Estimates, from a fitted model

# ML-estimated formation enthalpy [eV per atom]; ML-estimated mean atomic volume [Å³]; ML-estimated highest phonon frequency [cm⁻¹]; ML-estimated bulk modulus K [GPa]; ML-estimated melting point [kelvin]
BaTi3O7 is -3.4 12.48 914 125 1869
Cs8ZrO6 is -1.8 27.8 445 27.3 1011
Zn0.4Fe2.6O4 is -1.7 10.56 675 184 1682
CuPdF6 is -1.6 11.93 592 36.5 729
ZnGeO3 is -1.9 10.09 715 195 1595
ordered Sn0.5Si0.5O2 (Pbcn) is -2.5 10.00 944 231 1726
Cd5Ga6SeS13 is -0.9 22.9 367 48.7 1356
ordered Cd0.75Mg0.25O is -1.8 12.16 420 147 1812
BaTl is -0.51 37.3 70.5 24.0 1107
Zr14O51 (P6/m) is -2.4 12.28 1041 113 1429
MgH2WO5 is -2.0 11.20 2480 56 981
ZrRh2 is -0.68 16.00 272 205 2001
Lu2Pb2O7 is -2.3 13.20 691 168 1822
PrAsS is -1.7 22.6 284 85 1881
Tl2GeS3 is -0.44 26.8 398 20.7 771
FBr4 is -0.31 29.3 471 8.4 247
EuGe2(SN)2 is -0.8 18.29 737 65 1406
NaC3 is 0.16 14.27 2337 38.9 1146
HfCuIn is -0.28 18.42 207 109 1514
SrAu4 is -0.43 20.8 160 94 1395
SrPt3 is -0.58 18.52 191 145 1951
Li0.0285Na0.0015MnO2 is -1.8 9.84 768 173 1655
TlAsH2Br10 (P21/c) is -0.40 30.0 1070 9.3 323
Sm0.096Tm0.864Te is -1.6 28.7 169 59 1979
ZrF (P42/mmc) is -2.4 15.71 372 92 1622
CoBi is 0.10 18.64 235 107 1178
Sm2FeO4F (P21/c) is -3.2 13.09 680 138 1918
KAgSe4 is -0.41 27.8 252 19.6 704
Sr5Pb3 is -0.60 37.8 140 30.3 1331
YGa13 (Fm-3c) is -0.19 18.59 245 69 661
Fe3BiO6 is -1.6 12.75 786 107 1491
VGaB2 is -0.43 9.94 787 183 1840